{"formula": "Ag2 Si1 Te4 Zn1", "sg": "I-4", "case": "temperature: 300", "xc": "ML-r2SCAN+rVV10", "r2SCAN-BTE orientationally averaged lattice thermal conductivity at room temperature in the isotopically pure limit [W/m-K]": 1.06}
{"formula": "Al2 As3 La1", "sg": "Cmc21", "xc": "ML-DFT (r2SCAN)", "r2SCAN-BTE orientationally averaged lattice thermal conductivity at room temperature in the isotopically pure limit [W/m-K]": 3.5}
{"formula": "Ca1 Cs1 O3 Tl1", "sg": "C2/c", "case": "temperature: 300", "xc": "ML-DFT (r2SCAN)", "r2SCAN-BTE orientationally averaged lattice thermal conductivity at room temperature in the isotopically pure limit [W/m-K]": 2.47}
{"formula": "O6 Pd1 Sr4", "sg": "R-3c", "case": "T = 300 K", "xc": "ML-DFT (r2SCAN)", "κ_L (isotopically pure) [W/m-K]": 4.0}
{"formula": "K1 Li3 S4 Si1", "sg": "P-1", "case": "temperature: 300", "xc": "ML-DFT (r2SCAN)", "r2SCAN-BTE orientationally averaged lattice thermal conductivity at room temperature in the isotopically pure limit [W/m-K]": 1.05}
{"formula": "F8 Hg1 Ni3", "sg": "C222", "case": "T = 300 K", "xc": "ML-r2SCAN+U", "κ_L (isotopically pure) [W/m-K]": 2.99}
{"formula": "Na2FeSe2", "sg": "Ibam", "xc": "ML-DFT (r2SCAN)", "r2SCAN-BTE orientationally averaged lattice thermal conductivity at room temperature in the isotopically pure limit [W/m-K]": 1.46}
{"formula": "F6 S1 Te2", "sg": "P-4", "case": "T = 300 K", "xc": "ML-r2SCAN+rVV10", "κ_L (isotopically pure) [W/m-K]": 0.81}
{"formula": "Lu2Be15Zn4O22", "sg": "P31m", "case": "at 300 K", "xc": "ML-DFT (r2SCAN)", "κ_L (isotopically pure) [W/m-K]": 17.6}
{"formula": "Bi3 La1 O10 Zr2", "sg": "P21/c", "case": "temperature: 300", "xc": "ML-DFT (r2SCAN)", "r2SCAN-BTE orientationally averaged lattice thermal conductivity at room temperature in the isotopically pure limit [W/m-K]": 1.40}
{"formula": "Ca1 Mo6 Na2 Se8", "sg": "P1", "case": "temperature: 300", "xc": "ML-DFT (r2SCAN)", "r2SCAN-BTE orientationally averaged lattice thermal conductivity at room temperature in the isotopically pure limit [W/m-K]": 1.15}
{"formula": "Al2 Ca1 O6 Si1", "sg": "P21/c", "case": "T = 300 K", "xc": "ML-DFT (r2SCAN)", "κ_L (isotopically pure) [W/m-K]": 7.6}
{"formula": "Ge2 Mg6 S9 Se1 Zr1", "sg": "Pmc21", "case": "T = 300 K", "xc": "ML-r2SCAN+rVV10", "κ_L (isotopically pure) [W/m-K]": 2.78}
{"formula": "Nb1 O4 Sc1", "sg": "C2/c", "xc": "ML-DFT (r2SCAN)", "r2SCAN-BTE orientationally averaged lattice thermal conductivity at room temperature in the isotopically pure limit [W/m-K]": 4.4}
{"formula": "O1 Se1 Zn2", "sg": "P-4m2", "xc": "ML-r2SCAN+rVV10", "r2SCAN-BTE orientationally averaged lattice thermal conductivity at room temperature in the isotopically pure limit [W/m-K]": 13.4}
{"formula": "CoAl4B2Te10", "sg": "P21/c", "case": "at 300 K", "xc": "ML-r2SCAN+U", "κ_L (isotopically pure) [W/m-K]": 3.01}
{"formula": "NiAsS3", "sg": "C2/m", "case": "at 300 K", "xc": "ML-r2SCAN+rVV10", "κ_L (isotopically pure) [W/m-K]": 10.2}
{"formula": "Dy1 Ga1 O3", "sg": "I-4m2", "xc": "ML-DFT (r2SCAN)", "r2SCAN-BTE orientationally averaged lattice thermal conductivity at room temperature in the isotopically pure limit [W/m-K]": 10.0}
{"formula": "LaMg2CdP3", "sg": "P63/mmc", "case": "at 300 K", "xc": "ML-DFT (r2SCAN)", "κ_L (isotopically pure) [W/m-K]": 5.7}
{"formula": "Cs3 Eu3 O26 S6 Te1", "sg": "R3m", "case": "T = 300 K", "xc": "ML-DFT (r2SCAN)", "κ_L (isotopically pure) [W/m-K]": 0.71}
{"formula": "Al1 Ba4 Nb1 O8", "sg": "P21/c", "case": "temperature: 300", "xc": "ML-DFT (r2SCAN)", "r2SCAN-BTE orientationally averaged lattice thermal conductivity at room temperature in the isotopically pure limit [W/m-K]": 1.31}
{"formula": "Ag1 Be1 Ga1 Se3", "sg": "Cm", "xc": "ML-DFT (r2SCAN)", "r2SCAN-BTE orientationally averaged lattice thermal conductivity at room temperature in the isotopically pure limit [W/m-K]": 3.15}
{"formula": "I1 P1 Zn2", "sg": "Pna21", "case": "temperature: 300", "xc": "ML-DFT (r2SCAN)", "r2SCAN-BTE orientationally averaged lattice thermal conductivity at room temperature in the isotopically pure limit [W/m-K]": 0.83}
{"formula": "Bi1 Cs2 S6 V1 Zn1", "sg": "P-4", "case": "temperature: 300", "xc": "ML-r2SCAN+rVV10", "r2SCAN-BTE orientationally averaged lattice thermal conductivity at room temperature in the isotopically pure limit [W/m-K]": 0.41}
{"formula": "CuH3IO6·H2O", "sg": "P212121", "xc": "ML-DFT (r2SCAN)", "r2SCAN-BTE orientationally averaged lattice thermal conductivity at room temperature in the isotopically pure limit [W/m-K]": 2.26}
{"formula": "Al2 O11 Si2 Sr4", "sg": "C2", "xc": "ML-r2SCAN+rVV10", "r2SCAN-BTE orientationally averaged lattice thermal conductivity at room temperature in the isotopically pure limit [W/m-K]": 4.0}
{"formula": "Mn1 O6 Sb1 Y1", "sg": "P312", "case": "T = 300 K", "xc": "ML-r2SCAN+U", "κ_L (isotopically pure) [W/m-K]": 13.1}
{"formula": "As4 B2 Ca3", "sg": "Pnnm", "case": "T = 300 K", "xc": "ML-DFT (r2SCAN)", "κ_L (isotopically pure) [W/m-K]": 2.84}
{"formula": "Cl12 Cs1 Ge2 K1 Y2", "sg": "P-1", "case": "T = 300 K", "xc": "ML-r2SCAN+rVV10", "κ_L (isotopically pure) [W/m-K]": 0.40}
{"formula": "Sr4Bi2Te", "sg": "Pmm2", "case": "temperature: 300", "xc": "ML-r2SCAN+rVV10", "r2SCAN-BTE orientationally averaged lattice thermal conductivity at room temperature in the isotopically pure limit [W/m-K]": 0.88}
{"formula": "B1 Ge2 S13 Sr6 Tl1", "sg": "P-1", "case": "T = 300 K", "xc": "ML-DFT (r2SCAN)", "κ_L (isotopically pure) [W/m-K]": 0.57}
{"formula": "Ba2SrLa3Mn3N12", "sg": "P1", "xc": "ML-DFT (r2SCAN)", "r2SCAN-BTE orientationally averaged lattice thermal conductivity at room temperature in the isotopically pure limit [W/m-K]": 1.94}